Estimates, from a fitted model

Table. ML-estimated volume per atom [Å³].
Na2Y5In9 is 25.8
DyRbSiSe4 is 28.9
RbCdLiSe2 is 26.8
Cr2Fe3P2N19O19 is 15.13
Ni0.96Pt0.04O is 9.16
Ce5Sn3Br is 29.8
ScFe is 16.26
Fe3Ge0.97Si0.03 is 12.22
EuHCl0.75I0.25 is 20.7
SnHRh2 is 12.32
VH5Cr2NO7 is 9.59
NaLiHfB3HO8 is 10.42
LiAuH9C2N is 9.77
BeGa4Sb4Te is 26.9
PrMg10In8Mo2 is 22.4
Sr2Pd2AlF12 is 13.54